Surrogate-model predictions

Q: What does ML-HSE06 give for the niobium–carbon complex (Nb(Al)–C(i)) in 2H-aluminium nitride (remark: shallow levels aren't counted)?
A: The transition level above valence band (-1/-2) is 4.81 eV.

Q: What does ML-HSE06 give for Li on Al's site next to Mn on Al's site in α-Al2O3 [R-3c] (remark: shallow levels aren't counted)?
A: The transition level above valence band (+3/+2) is 0.03 eV.

Q: What does ML-HSE06 give for the yttrium–lithium complex (Y(Hf)–Li(i)) in monoclinic hafnium(IV) oxide (remark: shallow levels aren't counted)?
A: The transition level above valence band (0/-1) is 5.58 eV.

Task: estimate the ML-HSE06 result for the oxygen–nickel complex (O(C)–Ni(i)) in carbon (C) [Fd-3m] (remark: shallow levels aren't counted).
Answer: transition level above valence band (+1/0) 1.89 eV

Q: What does ML-estimated HSE06 give for the boron–vacancy complex (B(Si)–V(Si)) in beta-trisilicon tetranitride (remark: shallow levels aren't counted)?
A: The transition level above valence band (+1/0) is 0.4 eV.

Q: What does ML-predicted HSE06 give for the calcium–germanium complex (Ca(Ga)–Ge(Ga)) in wurtzite gallium mononitride [P63mc] (remark: shallow levels aren't counted)?
A: The transition level above valence band (+1/0) is 0.18 eV.

Q: What does surrogate HSE06 give for Be on Mg's site next to Li on Mg's site in MgO [Fm-3m] (remark: shallow levels aren't counted)?
A: The transition level above valence band (+1/0) is 0.15 eV.

Task: estimate the ML-predicted HSE06 result for the barium–oxygen complex (Ba(Hf)–O(Hf)) in ordered Hf0.5Zr0.5O2 [Pc] (long-range-ordered alloy) (remark: shallow levels aren't counted).
Answer: transition level above valence band (-4/-6) 4.55 eV

Task: estimate the ML-HSE06 result for Ge on Mo's site next to interstitial vanadium (V, which isn't a vacancy) in 2H-MoS2 [P63/mmc] (remark: shallow levels aren't counted).
Answer: transition level above valence band (+1/0) 0.1 eV

Task: estimate the ML-estimated HSE06 result for the fluorine–titanium complex (F(O)–Ti(Zn)) in wurtzite zinc monoxide (remark: shallow levels aren't counted).
Answer: transition level above valence band (+3/+2) 1.77 eV

Task: estimate the ML-HSE06 result for N on O's site next to S on O's site in rutile GeO2 [P42/mnm] (remark: shallow levels aren't counted).
Answer: transition level above valence band (+2/+1) 1.09 eV

Q: What does surrogate HSE06 give for the antimony–silicon complex (Sb(Hf)–Si(Hf)) in hafnium(IV) silicate (HfSiO4) [I41/amd] (remark: shallow levels aren't counted)?
A: The transition level above valence band (+1/-1) is 4.12 eV.

Task: estimate the estimated HSE06 result for the arsenic–potassium complex (As(In)–K(In)) in zinc-blende indium monophosphide [F-43m] (remark: shallow levels aren't counted).
Answer: transition level above valence band (+1/0) 0.2 eV

Q: What does estimated HSE06 give for the carbon–oxygen complex (C(i)–O(i)) in bixbyite diindium trioxide (remark: shallow levels aren't counted)?
A: The transition level above valence band (+2/0) is 2.41 eV.

Task: estimate the ML-estimated HSE06 result for the indium–nitrogen complex (In(Zr)–N(O)) in monoclinic zirconium(IV) oxide [P21/c] (remark: shallow levels aren't counted).
Answer: transition level above valence band (+4/+3) 1.01 eV

Q: What does ML-estimated HSE06 give for the nitrogen–chromium complex (N(O)–Cr(i)) in β-gallium sesquioxide (remark: shallow levels aren't counted)?
A: The transition level above valence band (+1/0) is 3.53 eV.

Q: What does ML-HSE06 give for the cadmium–lithium complex (Cd(La)–Li(i)) in A-lanthanum sesquioxide (remark: shallow levels aren't counted)?
A: The transition level above valence band (+2/+1) is 0.5 eV.

Task: estimate the ML-predicted HSE06 result for the gallium–sodium complex (Ga(N)–Na(i)) in sinoite (disilicon dinitride oxide) (remark: shallow levels aren't counted).
Answer: transition level above valence band (+3/+2) 0.06 eV

Task: estimate the estimated HSE06 result for the phosphorus–cobalt complex (P(S)–Co(i)) in zinc-blende ZnS [F-43m] (remark: shallow levels aren't counted).
Answer: transition level above valence band (+2/+1) 0.28 eV

Task: estimate the surrogate HSE06 result for the zinc–copper complex (Zn(Sn)–Cu(i)) in romarchite (tin(II) oxide) (remark: shallow levels aren't counted).
Answer: transition level above valence band (+1/0) 0.11 eV

Task: estimate the ML-estimated HSE06 result for the aluminum–copper complex (Al(B)–Cu(i)) in hexagonal boron nitride (remark: shallow levels aren't counted).
Answer: transition level above valence band (+2/+1) 0.6 eV

Q: What does estimated HSE06 give for the phosphorus–zirconium complex (P(O)–Zr(Sr)) in tetragonal strontium titanium trioxide (remark: shallow levels aren't counted)?
A: The transition level above valence band (+8/+7) is 0.22 eV.

Task: estimate the estimated HSE06 result for the hafnium–phosphorus complex (Hf(Sc)–P(Sc)) in cubic scandium sesquioxide [Ia-3] (remark: shallow levels aren't counted).
Answer: transition level above valence band (+3/+1) 3.63 eV

Task: estimate the ML-estimated HSE06 result for C on Y's site next to Nb on Y's site in cubic Y2O3 [Ia-3] (remark: shallow levels aren't counted).
Answer: transition level above valence band (+4/+3) 0.02 eV